Machine-learning estimates, not calculations

ML-predicted r2SCAN+rVV10 predicts that a monoclinic ZrTe3(001)/orthorhombic RuAs2(101) junction (remark: this method failed a lab check: work of separation) has a work of separation of 1.1 J m-2.
ML-predicted r2SCAN+rVV10 predicts that a tetragonal CuAu(001)/tetragonal Sn(100) junction has a work of separation of 2.4 J m-2.
ML-predicted r2SCAN+rVV10 gives P63/mcm Ti5Si3(0001) on R-3m Sb2Te3(0001) (remark: this method failed a lab check: work of separation) a work of separation of 2.2 J m-2.
ML-predicted r2SCAN+rVV10 gives I-4 ZnIn2Se4(100) on Fm-3m AgBr(100) a work of separation of 0.3 J m-2.
ML-predicted r2SCAN+rVV10 predicts that a hexagonal WSe2(0001)/cubic Cu2O(110) junction has a work of separation of 0.8 J m-2.
ML-predicted r2SCAN+rVV10 gives Fd-3m LaRu2(110) on Pnma Ru4Si3(001) a work of separation of 4.5 J m-2.
ML-predicted r2SCAN+rVV10 predicts that a tetragonal TiAl3(001)/orthorhombic Cu2MgSiS4(010) junction (remark: this method failed a lab check: work of separation) has a work of separation of 1.5 J m-2.
ML-predicted r2SCAN+rVV10 gives a cubic Nb3Al2C(110)/cubic Rb2TeCl6(110) junction (remark: this method failed a lab check: work of separation) a work of separation of 2.1 J m-2.